At the ML-r2SCAN level, a (113)-oriented surface of tetragonal ordered Zr1.5Ti0.5Zn in P4/mmm shows a surface energy of 1.83 J/m2.
According to ML-r2SCAN+rVV10 with HSE06 band edges, the tetragonal SnO(001)/cubic CdF2(111) interface has a valence offset (film less substrate) of 4.54 eV.